Machine-learning estimates, not calculations

Within ML-estimated r²SCAN+rVV10, I4/mmm NbPd3(101) on Cmcm HfSi2(001) is found to have an ideal work of separation of 3.82 J/m².

Within ML-estimated r²SCAN+rVV10, tetragonal Pa(101) on top of hexagonal AlN(11-20) (remark: this method failed a lab check: work of separation) is found to have an ideal work of separation of 3.13 J/m².

hexagonal Nb2GaC(0001) on top of tetragonal CuGaSe2(101) was studied in ML-estimated r²SCAN+rVV10 (remark: this method failed a lab check: work of separation), where its ideal work of separation equals 2.87 J/m².

Within ML-estimated r²SCAN+rVV10, tetragonal SnO(001) on top of tetragonal SnF4(001) is found to have an ideal work of separation of 0.3 J/m².

Fm-3m GdSb(100) on Pnma IrSi(011) was studied in ML-estimated r²SCAN+rVV10, where its ideal work of separation equals 2.09 J/m².

monoclinic CuNbO3(110) on top of cubic CaF2(110) was studied in ML-estimated r²SCAN+rVV10, where its ideal work of separation equals 0.73 J/m².

F-43m GaSb(111)A on R-3m Ca2AsI(0001) was studied in ML-estimated r²SCAN+rVV10, where its ideal work of separation equals 0.5 J/m².

Within ML-estimated r²SCAN+rVV10, the Li(110)/Pt-terminated PtCoO2(0001) interface (remark: this method has passed no lab check, and failed one on pairs that react) is found to have an ideal work of separation of 3.75 J/m².

cubic Li3Sb(100) on top of tetragonal Na4OI2(001) was studied in ML-estimated r²SCAN+rVV10, where its ideal work of separation equals 0.47 J/m².

Within ML-estimated r²SCAN+rVV10, cubic ZrN(100) on top of orthorhombic InGaN2(010) [wurtzite (10-10)] (remark: this method failed a lab check: work of separation) is found to have an ideal work of separation of 2.12 J/m².

Within ML-estimated r²SCAN+rVV10, hexagonal Pt2Ge(10-10) on top of tetragonal SnO(001) (remark: this method failed a lab check: work of separation) is found to have an ideal work of separation of 1.51 J/m².

Within ML-estimated r²SCAN+rVV10, P42/mnm RuO2(100) on Fm-3m KBr(110) (remark: this method failed a lab check: work of separation) is found to have an ideal work of separation of 0.43 J/m².

Within ML-estimated r²SCAN+rVV10, cubic HfPdSn(110) on top of cubic SrCl2(110) is found to have an ideal work of separation of 0.73 J/m².

cubic V3Ge(111) on top of hexagonal BaAg5(0001) was studied in ML-estimated r²SCAN+rVV10, where its ideal work of separation equals 2.46 J/m².

Within ML-estimated r²SCAN+rVV10, tetragonal MoSi2(110) on top of cubic Ag(111) is found to have an ideal work of separation of 2.3 J/m².

Na(110) on Sn-ended SrSnO3(010) (orthorhombic perovskite structure) was studied in ML-estimated r²SCAN+rVV10 (remark: this method failed a lab check: a work of adhesion's change between two substrates), where its ideal work of separation equals 1.83 J/m².